Estimated by a model fitted to DFT

bixbyite Sc2O3, extra Li atom between lattice sites immediately neighbouring substitutional Zn on the Sc site by estimated HSE06 → binding energy (positive if they attract) (Zn_Sc(-1) + Li_i(+1) → Zn_Sc–Li_i(0)) 0.83 eV
tungstenite (WS2) (P63/mmc), Ta at a W site next to a Ti_W substitution by ML-HSE06 → energy released by the reaction Ta_W(-1) + Ti_W(-1) → Ta_W–Ti_W(-2) -0.57 eV
zinc-blende SiGe, Sb_Si-K_i pair, an ordered alloy by ML-HSE06 → binding energy of the +2 complex -0.27 eV
c-BAs, Zn-on-B substitution adjacent to Nb substituting for B by ML-predicted HSE06 → binding energy of the -1 complex 0.13 eV
α-GaN, complex of a beryllium atom occupying a gallium site and a copper atom at an interstitial site by surrogate HSE06 → stabilization energy of the pair in Be_Ga(-1) + Cu_i(+1) → Be_Ga–Cu_i(0) 1.38 eV
alpha-quartz GeO2 (P3121), Cl on O's site next to interstitial Mn by estimated HSE06 → stabilization energy of the pair in Cl_O(+1) + Mn_i(0) → Cl_O–Mn_i(+1) 0.26 eV
diamond, V_C-Li_i pair by ML-HSE06 → pair binding energy (v_C(-1) + Li_i(0) → v_C–Li_i(-1)) 6.8 eV
4H-SiC (P63mc), N_C-S_Si pair by ML-estimated HSE06 → binding energy (positive if they attract) (N_C(+1) + S_Si(0) + 2 e⁻ → N_C–S_Si(-1)) 1.7 eV